Estimated by a model fitted to DFT

Im-3m Nb(110) on P63/m Ti3Se4(10-10)
functional: ML-r2SCAN+rVV10
work per unit area to separate the interface into two free surfaces: 2.2 J/m2

cubic TiC(100)/tetragonal Mo3B2(100)
functional: ML-r2SCAN+rVV10
work per unit area to separate the interface into two free surfaces: 4.3 J/m2

Co(0001)/LaGaO3(120) (orthorhombic perovskite type) interface
functional: ML-r2SCAN+rVV10
remark: this method failed a lab check: a work of adhesion's change between two substrates
reversible work per unit area to separate the interface into two free surfaces: 1.4 J/m2

tetragonal Sn(101)/cubic YIr2(111)
functional: ML-r2SCAN+rVV10
work per unit area to separate the interface into two free surfaces: 3.3 J/m2

Fm-3m Ni(111) on P63/mmc Ti2AlC(0001)
functional: ML-r2SCAN+rVV10
work per unit area to separate the interface into two free surfaces: 5.3 J/m2

Al(001)/La-ended La2SiO5(010) (X1 oxyorthosilicate type) interface
functional: ML-r2SCAN+rVV10
remark: this method failed a lab check: a work of adhesion's change between two substrates
reversible work per unit area to separate the interface into two free surfaces: 1.1 J/m2

tetragonal V3B2(201)/orthorhombic BaZnF4(010)
functional: ML-r2SCAN+rVV10
remark: this method failed a lab check: work of separation
work per unit area to separate the interface into two free surfaces: 0.9 J/m2

orthorhombic Ba3GeO(010)/tetragonal SrWO4(001)
functional: ML-r2SCAN+rVV10
work per unit area to separate the interface into two free surfaces: 0.9 J/m2